Values estimated by a neural network for real and hypothetical materials (not calculations):

| formula | method | remark | result |
|---|---|---|---|
| trigonal SiO2(01-11)/TmN(100) heterointerface | ML-r2SCAN+rVV10 with HSE06 band edges | 4f levels left out | barrier height for holes going from SiO2 to TmN -3.73 eV |
| SrY2O4(001)/Ba4Sb2O(001) heterointerface | ML-r2SCAN+rVV10 with HSE06 band edges | - | barrier height for holes going from SrY2O4 to Ba4Sb2O -3.38 eV |